Machine-learning estimates for materials that may not exist (not simulated directly)

| crystal | symmetry | theory | shear modulus [GPa] |
|---|---|---|---|
| Mn8Re8Ru7Rh | P-43n | ML-DFT-r2SCAN | 112 |